Learned estimates of DFT results for possibly hypothetical materials (not first-principles results).

| Formula | Symmetry | System | Method | Remark | Result |
|---|---|---|---|---|---|
| In0.25Ga0.75As/AlP heterostructure, coherently strained to (110)-oriented GaAs | - | - | ML-HSE06 + spin-orbit coupling | this method failed a lab check | electron barrier from the first layer into the second 0.0 eV |
| Zr | P6_3/mmc, hexagonal | dilute Sc dopant | ML-DFT-r2SCAN | - | heat of solution from its element 0.0 eV |
| Fe4Bi | I4/m, tetragonal | - | ML-DFT-r2SCAN | - | plasma frequency 4.7 eV |
| Zn9Te8 | P-6m2, hexagonal | - | ML-DFT-r2SCAN | - | formation energy -0.4 eV/atom |
| 1L antimonene on a PtTe electrode | - | - | ML-r²SCAN+rVV10 with HSE06 band edges | this method failed a lab check | electron barrier 1.1 eV |
| Ca3Ti2O7(100) [Cmc2_1] on top of Ti(0001) [P6_3/mmc] | - | - | ML-r²SCAN+rVV10 | this method failed a lab check | work of separation 2.4 J/m² |
| a-Al0.24Sn0.19Si0.08Te0.49 | - | - | ML-r²SCAN+rVV10 | a learned potential made the glass | Young's modulus 31 GPa |
| BaAg4 | I4/mmm, tetragonal | (100) surface plane | ML-DFT-r2SCAN | - | work function 3.2 eV |
| Hf3Sb electrode on Al2O3, with 4.5 O/nm² at the interface | - | - | ML-DFT-r2SCAN | a learned potential made the glass; this method failed a lab check | effective work function 3.7 eV |
| KOAg·Ag2O | Cmc2_1, orthorhombic | - | ML-DFT-r2SCAN | - | electron effective mass 1.1 m_e |
| MgB2O4 | P2_1/c, monoclinic | migration of the magnesium vacancy, ion charge: 2, path: the easiest | ML-r²SCAN on a learned potential's paths | - | migration barrier 1.4 eV |
| CaTiO3/CaHfO3 heterostructure, coherently strained to (001)-oriented Ba0.5Pb0.5TiO3 | - | - | an ML model of a dielectric-dependent hybrid + spin-orbit coupling | this method failed a lab check | electron barrier from the first layer into the second 2.5 eV |